{"formula": "monoclinic V2Ru2SbAs", "sg": "Pm, no. 6", "xc": "ML-r2SCAN + SOC", "conduction spin splitting [meV]": 0.0}
{"formula": "triclinic C10H17P3O6", "sg": "P-1, no. 2", "xc": "ML-r2SCAN + SOC", "conduction spin splitting [meV]": 0.0}